AlCu<sub>4</sub>Sn<sub>3</sub>Pd<sub>6</sub>Au<sub>2</sub> (space group R3) | ML-r²SCAN | minimum unscreened plasma frequency 4.82 eV
InMnPdAu (space group F-43m) | ML-r²SCAN | highest spin moment in any atom-centred sphere 4.31 μB
FrBrF (space group P2/m) | ML-r²SCAN+rVV10 | Debye temp. (from avg. phonon frequency) 216 K
TiPtS4 (space group Cmc21) | ML-r²SCAN+D4 | estimated smallest direct gap 0.57 eV
Mo3MnC (space group P4/nmm) | ML-r²SCAN | saturation magnetic polarisation J<sub>s</sub> 0.124 T
Nd<sub>2</sub>OsB<sub>6</sub> (space group Pbam) | ML-r²SCAN | smallest principal value of unscreened ħω_p 1.38 eV
Sm3PtAlS7 (space group P63) | ML-r²SCAN | highest zone-center longitudinal optical phonon frequency 487 1/cm
ORhBi (space group F-43m) | ML-r²SCAN | average phonon frequency 197 1/cm